ML-DFT-r2SCAN predicts that rhombohedral Ca1 O6 Pt1 Ra3 (space group R-3c) (at a temperature of 300 K) has a κL (isotopically pure) of 5 W/m-K.